{"formula": "amorphous Si43Y29Ti28 oxynitride with 8% N", "xc": "ML-r2SCAN meta-GGA", "remark": "a learned potential made the glass", "static k value": 13}
{"formula": "CsBa₂Nb₃O₁₀", "sg": "No. 123", "xc": "ML-r2SCAN meta-GGA", "bulk modulus B [GPa]": 89}
{"formula": "BaMgBeAl2N4", "sg": "P2/m", "xc": "ML-HSE06 hybrid DFT", "remark": "without LO-TO splitting", "ω_max(Γ) [cm⁻¹]": 865}
{"formula": "triclinic HfZrO₄(001) [baddeleyite (001)]/orthorhombic CsPbBr₃(010)", "xc": "ML-r2SCAN+rVV10", "remark": "this method failed a lab check", "work per unit area to separate the interface into two free surfaces [J m-2]": 0.8}
{"formula": "Ba₄InSbC₄N₈(010)", "sg": "No. 6", "xc": "ML-r2SCAN meta-GGA", "VBM depth below vacuum [eV]": 3.8}
{"formula": "NiGe(210) covered by Ca(111)", "xc": "ML-r2SCAN+rVV10", "remark": "this method failed a lab check", "reversible work per unit area to separate the interface into two free surfaces [J m-2]": 2.3}
{"formula": "CoCuPt₂O₆", "sg": "No. 14", "xc": "ML-r2SCAN+U and HSE06", "static k value": 12}
{"formula": "germanium(IV) nitride (Ge₃N₄)", "sg": "No. 215", "xc": "ML-r2SCAN, quasi-harmonic to first order", "r2SCAN-calculated average linear thermal expansivity at T = 300 K [ppm/°C]": 3}